Learned estimates of DFT results for possibly hypothetical materials (not simulated directly):

We ran ML-DFT (r2SCAN) on Au2Ir2Mg6Y3 [#23] and found that its bulk elastic modulus is 77 GPa. We ran ML-DFT (r2SCAN) on Mn2Co21Au6 [Fm-3m] and found that its bulk elastic modulus is 179 GPa. When Fm-3m PbS (110) deposited on P63/mmc MoSe2 (0001) is calculated with ML-r2SCAN+rVV10 (remark: this method failed a lab check), the ideal work of separation is 0.3 J/m2. When Na2GeO6H6 [#148] (300 K) is calculated with ML-r2SCAN+rVV10, the k_L (no isotope scattering) is 4 W/m·K. When P-6m2 WN (0001) deposited on Pnma La2TiO5 (001) is calculated with ML-r2SCAN+rVV10 (remark: this method failed a lab check), the ideal work of separation is 2.3 J/m2. We ran ML-hybrid DFT (HSE06) on a-Ge7As63Sb8S22 (remark: a learned potential made the glass) and found that its estimated band gap E_g excluding band-tail states is 1.8 eV. When SrLaY3O7 [P-1] is calculated with ML-DFT (r2SCAN) (remark: without LO-TO splitting), the highest Γ-point phonon frequency is 595 cm⁻¹. We ran ML-HSE06 with spin–orbit coupling on the In0.1875Al0.0625Ga0.75As/ZnSSe (87.5% Se) interface on a (110) Si0.5Ge0.5 substrate (remark: this method failed a lab check) and found that its conduction band offset ΔE_c (positive if lower in In0.1875Al0.0625Ga0.75As) is 0.1 eV.